A fitted model's guesses for materials that may not exist.

| Compound | Symmetry | Case | Functional | Remark | Result |
|---|---|---|---|---|---|
| crystalline TaVIr2 gate electrode on HfSiO4 | - | - | ML-r2SCAN meta-GGA | a learned potential made the glass | W_sep (unrelaxed) 2.23 J m⁻² |
| Mn3TlBi2(2 1 3) | I-42d | - | ML-r²SCAN+rVV10 | - | γ_surf 0.68 J m⁻² |
| Be(0001) in contact with V-terminated V3Si(001) (A15 structure) | - | - | ML-r²SCAN+rVV10 | this method failed a lab check | work of separation W_sep 3.66 J m⁻² |
| Y3C2 | P-3m1 | - | ML-r²SCAN+rVV10 | - | G-modulus 28.5 GPa |
| AlBH10C17S4 | P2/c | - | ML-r²SCAN+rVV10 | - | average electron effective mass 1.80 m0 |
| Ca8Y7LuAg8Se24 | P21/m | (10-2) surface | ML-r²SCAN+rVV10 | - | γ_surf 0.70 J m⁻² |
| copper cadmium tin sulfide | I-42m | Cd–Cu antisite pair, charge: 0 | ML-r²SCAN+rVV10 | - | formation energy of a pair of neighbouring anti-site defects 0.27 eV |
| Ce5Ir3 | P6122 | - | ML-r2SCAN meta-GGA | - | estimated bandgap energy 0.00 eV |
| AlIr2NbO6 | R3 | - | ML-r2SCAN meta-GGA | - | estimated bandgap energy 0.95 eV |
| Sr2PdRu2PtO12 | P312 | - | ML-r2SCAN meta-GGA | - | free-carrier plasma frequency 0.60 eV |
| BiIn0.75Lu0.25O3/K0.5Ag0.5Ta0.25Nb0.75O3 on SrTiO3(001) | - | - | an ML model of a dielectric-dependent hybrid + SOC | this method failed a lab check | conduction-band edge of the second layer above that of the first layer -1.52 eV |
| bilayer MoS3 | - | - | ML-r²SCAN+rVV10 | this method failed a lab check | ideal work of separation 0.316 J m⁻² |